ML-DFT-r2SCAN predicts that TiLi5Au6 intermetallic (#65) has a Drude plasma energy ħΩ_p of 4.38 eV.